## 4H-SiC channel with an a-Mg₀.₆Ga₀.₄O₁.₂ dielectric
ML-r²SCAN with hybrid band edges results
remark: a learned potential made the glass; this method failed a lab check
conduction band offset (barrier for electrons): -0.53 eV

## Si channel with an a-Zr₀.₆Ga₀.₄O₁.₈ dielectric
ML-r²SCAN with hybrid band edges results
remark: a learned potential made the glass; this method failed a lab check
conduction band offset (barrier for electrons): 0.95 eV

## amorphous Tm0.5Ta0.5O1.71N0.19 on 4H-SiC
ML-r²SCAN with hybrid band edges results
remark: a learned potential made the glass; this method failed a lab check; 4f levels left out
conduction band offset (barrier for electrons): 0.10 eV

## single-layer WSe₂ channel with an a-Si₀.₉Al₀.₁O₀.₄₃N₁.₀₁ dielectric
ML-r²SCAN with hybrid band edges results
remark: a learned potential made the glass; this method failed a lab check
conduction band offset (barrier for electrons): 1.52 eV

## amorphous Zn0.7Zr0.3O0.79N0.34 on 4H-SiC
ML-r²SCAN with hybrid band edges results
remark: a learned potential made the glass; this method failed a lab check
conduction band offset (barrier for electrons): -1.06 eV

## GaN channel with an a-ScO₁.₀₉N₀.₂₇ dielectric
ML-r²SCAN with hybrid band edges results
remark: a learned potential made the glass; this method failed a lab check
conduction band offset (barrier for electrons): 1.25 eV

## GaN channel with an a-Ga₀.₆Sn₀.₄O₁.₂₄N₀.₃₁ dielectric
ML-r²SCAN with hybrid band edges results
remark: a learned potential made the glass; this method failed a lab check
conduction band offset (barrier for electrons): -0.60 eV

## GaN channel with an a-Sr₀.₅Ta₀.₅O₁.₀₇N₀.₄₆ dielectric
ML-r²SCAN with hybrid band edges results
remark: a learned potential made the glass; this method failed a lab check
conduction band offset (barrier for electrons): 1.48 eV